{"compound": "melt-quenched amorphous Ta–Hf–Zr–Ge–O (25.83 at.% Ta, 1.45 at.% Hf, 1.16 at.% Zr, 0.58 at.% Ge and 70.97 at.% O)", "method": "ML-r²SCAN", "remark": "a learned potential made the glass", "static dielectric constant": 18.9}
{"compound": "melt-quenched amorphous Al–B–Si–O–N (27.3 at.% Al, 9.3 at.% B, 7.5 at.% Si, 28 at.% O and 28 at.% N)", "method": "ML-r²SCAN", "remark": "a learned potential made the glass", "static dielectric constant": 8.3}
{"compound": "melt-quenched amorphous TaZrH (atomic ratio Ta:Zr:H = 58:25:17, mass density 1.436 g cm⁻³)", "method": "ML-r²SCAN", "remark": "a learned potential made the glass", "static dielectric constant": 16.5}
{"compound": "melt-quenched amorphous Si–Hf–Al–O–N (28.6 at.% Si, 5.7 at.% Hf, 3.8 at.% Al, 37.1 at.% O and 24.8 at.% N)", "method": "ML-r²SCAN", "remark": "a learned potential made the glass", "static dielectric constant": 8.0}
{"compound": "a-ZrSrWAs (atomic ratio Zr:Sr:W:As = 34:24:8:34)", "method": "ML-r²SCAN", "remark": "a learned potential made the glass", "static dielectric constant": 17.0}
{"compound": "melt-quenched amorphous Zr–P–Al–O (20.1 at.% Zr, 8.8 at.% P, 3.6 at.% Al and 67.5 at.% O)", "method": "ML-r²SCAN", "remark": "a learned potential made the glass", "static dielectric constant": 14.3}
{"compound": "melt-quenched amorphous Si:H (48 at.% Si and 52 at.% H, mass density 2.001 g cm⁻³)", "method": "ML-r²SCAN", "remark": "a learned potential made the glass", "static dielectric constant": 9.9}
{"compound": "melt-quenched amorphous Si–Ta–Al–O–N (14.7 at.% Si, 10.9 at.% Ta, 8.5 at.% Al, 58.6 at.% O and 7.2 at.% N)", "method": "ML-r²SCAN", "remark": "a learned potential made the glass", "static dielectric constant": 8.4}
{"compound": "amorphous Sn80Cu20 oxide", "method": "ML-r²SCAN", "remark": "a learned potential made the glass", "static dielectric constant": 14.7}
{"compound": "amorphous Hf92Mo8 oxynitride with 10% N", "method": "ML-r²SCAN", "remark": "a learned potential made the glass", "static dielectric constant": 20.4}
{"compound": "melt-quenched amorphous Hf–Sr–Al–Ba–O (19.2 at.% Hf, 8.8 at.% Sr, 8.1 at.% Al, 2.3 at.% Ba and 61.6 at.% O)", "method": "ML-r²SCAN", "remark": "a learned potential made the glass", "static dielectric constant": 14.5}
{"compound": "melt-quenched amorphous Si–Ta–Ca–O–N (28.1 at.% Si, 5.3 at.% Ta, 2.1 at.% Ca, 49.6 at.% O and 14.8 at.% N)", "method": "ML-r²SCAN", "remark": "a learned potential made the glass", "static dielectric constant": 6.87}
{"compound": "melt-quenched amorphous Si–Sc–O–N (24.2 at.% Si, 16.8 at.% Sc, 29.5 at.% O and 29.5 at.% N)", "method": "ML-r²SCAN", "remark": "a learned potential made the glass", "static dielectric constant": 12.5}
{"compound": "melt-quenched amorphous Al–Y–O (38.8 at.% Al, 1.2 at.% Y and 60 at.% O)", "method": "ML-r²SCAN", "remark": "a learned potential made the glass", "static dielectric constant": 8.8}
{"compound": "amorphous Ge39Sb23Se21Te17", "method": "ML-r²SCAN", "remark": "a learned potential made the glass", "static dielectric constant": 29.8}
{"compound": "melt-quenched amorphous La–Al–O (23.6 at.% La, 16.4 at.% Al and 60 at.% O)", "method": "ML-r²SCAN", "remark": "a learned potential made the glass", "static dielectric constant": 18.9}
{"compound": "melt-quenched amorphous Ta–Si–Ga–O (22.1 at.% Ta, 6.6 at.% Si, 1.2 at.% Ga and 70.1 at.% O)", "method": "ML-r²SCAN", "remark": "a learned potential made the glass", "static dielectric constant": 13.3}
{"compound": "melt-quenched amorphous GaSiTeSe (atomic ratio Ga:Si:Te:Se = 3:24:55:18)", "method": "ML-r²SCAN", "remark": "a learned potential made the glass", "static dielectric constant": 11.3}
{"compound": "melt-quenched amorphous Sn–Al–W–O (17.5 at.% Sn, 13 at.% Al, 3.8 at.% W and 65.8 at.% O)", "method": "ML-r²SCAN", "remark": "a learned potential made the glass", "static dielectric constant": 12.5}
{"compound": "amorphous In37Sn28Cu26Zr9 oxide", "method": "ML-r²SCAN", "remark": "a learned potential made the glass", "static dielectric constant": 16.2}
{"compound": "amorphous Ge21Se36S43", "method": "ML-r²SCAN", "remark": "a learned potential made the glass", "static dielectric constant": 6.25}
{"compound": "melt-quenched amorphous Zn–Sc–W–O (19 at.% Zn, 11.2 at.% Sc, 8.5 at.% W and 61.3 at.% O)", "method": "ML-r²SCAN", "remark": "a learned potential made the glass", "static dielectric constant": 16.0}
{"compound": "amorphous Cu53Al28In19 oxide", "method": "ML-r²SCAN", "remark": "a learned potential made the glass", "static dielectric constant": 12.3}
{"compound": "amorphous Si93Mo7 oxynitride with 32% N", "method": "ML-r²SCAN", "remark": "a learned potential made the glass", "static dielectric constant": 5.89}